SnGeSiS6 [P6_322], aluminum on the silicon site
functional: ML-DFT-HSE06
remark: further charges may be stable
(1+/0) level relative to the valence band maximum: 0.29 eV

ScCuBaTe2Se [Cmcm], yttrium on the barium site
functional: ML-DD-RSH-CAM
remark: further charges may be stable
(1+/0) level relative to the valence band maximum: 1.17 eV

BeSi2C2 [R3m], interstitial carbon
functional: ML-r²SCAN with HSE06 band edges
remark: further charges may be stable
(1+/0) level relative to the valence band maximum: 0.72 eV

Al2Si4O11 [P-1], Ti on Al's site
functional: ML-DFT-HSE06
remark: further charges may be stable
(1+/0) level relative to the valence band maximum: 2.90 eV

SnPt2Ti2Si [Pm], boron on the silicon site
functional: ML-r²SCAN with HSE06 band edges
remark: further charges may be stable
(1+/0) level relative to the valence band maximum: 0.10 eV

Ra3ZnNb2O9 [R32], interstitial Nb
functional: ML-r²SCAN with HSE06 band edges
remark: further charges may be stable
(1+/0) level relative to the valence band maximum: 3.81 eV

ZnK2O2 [Pbcn], oxygen vacancy
functional: ML-DFT-HSE06
remark: further charges may be stable
(1+/0) level relative to the valence band maximum: 2.10 eV

aluminum nitride [P6_3mc], aluminum vacancy
functional: ML-DFT-HSE06
remark: further charges may be stable
(1+/0) level relative to the valence band maximum: 1.44 eV

titanium nitride bromide [Pmmn], interstitial bromine
functional: ML-DFT-HSE06
remark: further charges may be stable
(1+/0) level relative to the valence band maximum: 0.87 eV

SnAgSc [F-43m], interstitial scandium
functional: ML-r²SCAN with HSE06 band edges
remark: further charges may be stable
(1+/0) level relative to the valence band maximum: 0.12 eV

ordered InAs0.75P0.25 [P-43m], interstitial hydrogen
functional: ML-DFT-HSE06
remark: further charges may be stable
(1+/0) level relative to the valence band maximum: 0.67 eV

hafnium disulphide [P-3m1], interstitial hydrogen
functional: ML-r²SCAN+rVV10 with HSE06 band edges
remark: further charges may be stable
(1+/0) level relative to the valence band maximum: 1.77 eV